Learned estimates of DFT results for real and hypothetical materials (not first-principles results):

ML-r2SCAN and r2SCAN+rVV10 gives Cs2Al2TeSe3 [C2] an electronic part of the relative permittivity (εel) of 4.2.

ML-DFT (r2SCAN) gives a (001)-oriented surface of Lu₄Co₅ [Pnma, No. 62] a work function φ of 3.1 eV.

ML-DFT (r2SCAN) gives a-SiO₂/(Mg,C)Ox/a-HfO₂ (Mg:C = 75:25 in the interlayer) (remark: a learned potential made the glass; this method failed a lab check; the HfO2 is largely crystalline) a ΔVt of -0.35 V.

ML-DFT (r2SCAN) gives a (112̄0)-oriented surface of AgIn₃AlMg₇ [P3m1, No. 156] a specific surface energy of 0.6 J/m2.

ML-r2SCAN+rVV10 gives a-Te-Sb-Se-Ge (25 at.% Sb, 23 at.% Se and 12 at.% Ge, balance Te) (remark: a learned potential made the glass) a Young's modulus of 20 GPa.

an ML model of a dielectric-dependent hybrid+SOC gives Na₀.₅K₀.₅NbO₃/KNb₀.₅Ta₀.₅O₃, coherently strained to (001)-oriented SrTiO₃ (remark: this method failed a lab check) a conduction band step from K₀.₅Na₀.₅NbO₃ to KTa₀.₅Nb₀.₅O₃ of 0.1 eV.

ML-hybrid DFT (HSE06) predicts that Mn(Al) in grossular (Al₂Ca₃Si₃O₁₂) (remark: further charges may be stable) has an ε(0/-) − Ev of 3.6 eV.

ML-DFT (r2SCAN) predicts that a (100)-oriented surface of Zr₂SiO₆ [P2₁/c, No. 14] has a specific surface energy of 1.1 J/m2.

ML-DFT (PBEsol) gives Pr₂Al₃VH₃Rh [C2, No. 5] a shear modulus of 47 GPa.

ML-HSE06+SOC gives GaSb₀.₅₆₂₅As₀.₄₃₇₅/GaSb₀.₈₇₅As₀.₁₂₅, coherently strained to (001)-oriented InAs (remark: this method failed a lab check) a valence band step from GaAs₀.₁₂₅Sb₀.₈₇₅ to GaAs₀.₄₃₇₅Sb₀.₅₆₂₅ of -0.1 eV.

ML-r2SCAN+rVV10 gives PbSn2PoTe2 [P3m1] a predicted energy gap of 0.3 eV.

ML-r2SCAN+rVV10 predicts that Sn₂Ca₃Sb₄ [C2/m, No. 12] has a plasma frequency of 1.9 eV.

ML-DFT (r2SCAN) gives amorphous aluminum tin germanium oxide (Al₀.₅₈Sn₀.₃Ge₀.₁₂O₁.₇₁) (remark: a learned potential made the glass) an εs of 11.

ML-DFT (r2SCAN) gives Ta8W11SnBi [P4mm] a predicted energy gap of 0.0 eV.

an ML model of an optimally tuned hybrid with spin-orbit coupling predicts that Cs2TeS2 [Cmc21] has a predicted energy gap of 2.6 eV.

ML-r2SCAN+rVV10 with HSE06 band edges gives monolayer tin monosulfide supported on Nb₂CS₂ (remark: this method failed a lab check) an n-type Schottky barrier height of 1.9 eV.

ML-r2SCAN+D3 predicts that amorphous S30Si70 (remark: a learned potential made the glass) has an energy of formation per atom of -0.3 eV per atom.

ML-RPBE predicts that a (111̄)-oriented surface of NiAgSe₄ [P2/c, No. 13] has a RPBE adsorption energy of CO of -0.4 eV.

ML-r2SCAN+rVV10 gives amorphous Si45Sr44Ba11 oxynitride with 48% N (remark: a learned potential made the glass) a Young's modulus of 77 GPa.

ML-r2SCAN with HSE06 band edges gives Mg₂Er in contact with InGaAs₂(001) (remark: this method failed a lab check; 4f levels left out) an n-type Schottky barrier height of -0.4 eV.

ML-r2SCAN+rVV10 predicts that K₂FrTeCl [P1̄, No. 2] has an effective mass (holes) of 4 m0.

ML-DFT (r2SCAN) predicts that Sn₄AuSe₈ [I4̄2m, No. 121] has a shear modulus of 14 GPa.

ML-DFT (PBEsol) gives RhCu₅ [P4/mmm, No. 123] an electrical resistivity at 300 K of 4.6 μΩ cm.

ML-hybrid DFT (HSE06) gives a-As-S-Ga-Ge-Si (26 at.% S, 17 at.% Ga, 14 at.% Ge and 14 at.% Si, balance As) (remark: a learned potential made the glass) a predicted E_gap (excl. tail states) of 2.0 eV.

ML-r2SCAN+rVV10 with HSE06 band edges predicts that the silicon ditelluride (0001)/tungsten disulfide (0001) contact (remark: this method failed a lab check) has an n-type Schottky barrier height of 1.0 eV.

ML-RPBE gives a (100)-oriented surface of Sn₈Al₄S₂₁ [Cc, No. 9] an adsorption energy of atomic hydrogen at the GGA-RPBE level of -0.3 eV.

ML-r2SCAN+rVV10 gives zinc(0001) deposited on calcium stannate (001) (remark: this method failed a lab check) an ideal work of separation (W_sep) of 0.9 J/m2.

ML-DFT (PBEsol) predicts that a (112̄0)-oriented surface of Mo₂TiTaC₂ [P3m1, No. 156] has a specific surface energy of 3.0 J/m2.

ML-r2SCAN+rVV10 with HSE06 band edges predicts that monolayer hafnium diselenide supported on thallium(101̄0) (remark: this method failed a lab check) has an n-type Schottky barrier height of 0.2 eV.

ML-r2SCAN+rVV10 with HSE06 band edges gives P-62m Pt2Ge(10-11) on Fm-3m CaTe(100) (remark: this method failed a lab check) an n-type Schottky barrier height of 1.1 eV.

ML-DFT (r2SCAN) gives Pd₃IrSnCo₁₀Sc [F4̄3m, No. 216] a plasma frequency of 3.5 eV.

ML-DFT (r2SCAN) gives beta-BiKP₂Se₆ an electronic part of the relative permittivity (εel) of 6.9.